{"formula": "LaHfTi10Ru16", "sg": "#63", "xc": "ML-DFT (r2SCAN)", "estimated band gap [eV]": 0.00}
{"formula": "melt-quenched amorphous Ba0.91La0.09O1.045", "xc": "ML-r2SCAN+rVV10", "remark": "a learned potential made the glass", "Young's modulus [GPa]": 37.7}
{"formula": "Cu2HgSiSe2S2", "sg": "#5", "case": "(110)-oriented surface", "xc": "ML-DFT (r2SCAN)", "surface energy [J/m2]": 0.36}
{"formula": "Tl2SeSO7", "sg": "#2", "xc": "ML-r2SCAN+rVV10", "static dielectric constant": 13.2}
{"formula": "Y2MgTe4", "sg": "#74", "xc": "ML-r2SCAN+rVV10", "mean lattice thermal conductivity with one isotope of each element at 300 K by the Boltzmann equation in r2SCAN [W/(m K)]": 2.98}
{"formula": "Zn2TeSe", "sg": "#8", "case": "Te-on-Zn antisite defect (TeZn)", "xc": "ML-r2SCAN+rVV10 with HSE06 band edges", "remark": "further charges may be stable", "transition level above valence band (+1/0) [eV]": 0.66}
{"formula": "Ti4CrGa3", "sg": "P4/mmm", "xc": "ML-DFT (r2SCAN)", "bulk modulus [GPa]": 129}
{"formula": "CaTiTeO6", "sg": "#163", "xc": "ML-DFT (r2SCAN)", "hole mass [m_e]": 6.5}
{"formula": "Pnma P2O5(100) on Fm-3m Cu(110), fit 3", "xc": "ML-r2SCAN+rVV10", "remark": "this method failed a lab check", "work of separation [J/m²]": 0.45}
{"formula": "V3Ni4Si4", "sg": "#71", "case": "(110)-oriented surface", "xc": "ML-DFT (r2SCAN)", "work function [eV]": 4.50}
{"formula": "melt-quenched amorphous In0.22Ge0.19Te0.42Se0.17", "xc": "ML-DFT (r2SCAN)", "remark": "a learned potential made the glass", "static dielectric constant": 22.5}
{"formula": "Gd3Mg8In4Ni3", "sg": "#167", "xc": "ML-DFT (PBEsol)", "resistivity at 300 K [μΩ cm]": 54}